Predictions of a model fitted to DFT for known or invented materials (not calculations)

| compound | symmetry | system | method | remark | result |
|---|---|---|---|---|---|
| Sc17RuCr3O36 | P1 | - | ML-r2SCAN | - | estimated bandgap energy 0.32 eV |
| ZnO (10-10)/ScRh3 interface | - | - | ML-r2SCAN with HSE06 band edges | this method failed a lab check | Schottky barrier Φn -0.28 eV |
| TiGa3Si2 | Pmmn | - | ML-r2SCAN | - | formation enthalpy -0.19 eV per atom |
| Pt | Fm-3m | isolated Sc impurity | ML-r2SCAN | - | solution energy referenced to the solute's elemental chemical potential -4.37 eV |
| trigonal MgBr2 (0001) on a monoclinic NdSe2 (100) substrate | - | - | ML-r2SCAN+rVV10 with HSE06 band edges | 4f levels left out | valence-band offset (MgBr2 minus NdSe2) -2.80 eV |
| Ti0.52Pb0.38Si0.1Ox glass | - | - | ML-r2SCAN+rVV10 | a learned potential made the glass | density ρ 5.76 g/cm3 |
| monolayer α-In2Se3 (tetrahedral In down) on a Nb2TeS2 electrode | - | - | ML-r2SCAN+rVV10 with HSE06 band edges | this method failed a lab check | Schottky barrier Φn 1.16 eV |
| Ge2Pd3 | I4/mmm | - | ML-r2SCAN | - | intraband plasma frequency 6.15 eV |
| cubic NaF (100) grown on MoSi2-type OsAl2 (110) | - | - | ML-r2SCAN+rVV10 | this method failed a lab check | ideal work of separation 0.55 J/m^2 |
| monolayer SnO on a VS2 electrode | - | - | ML-r2SCAN+rVV10 | - | energy per unit area to separate the interface into unrelaxed slabs 0.26 J/m^2 |
| β-(InxGa1−x)2O3 (x = 0.125)/β-(AlxGa1−x)2O3 (x = 0.75) heterojunction on a (010) β-Al0.5Ga1.5O3 substrate | - | - | an ML model of a dielectric-dependent hybrid + SOC | this method failed a lab check | valence-band offset (β-In0.25Ga1.75O3 minus β-Al1.5Ga0.5O3) 0.12 eV |
| Hg3(PO4)F3 | R3 | F and O on each other's sites, charge: 0 | ML-r2SCAN | - | close anti-site pair energy 0.86 eV |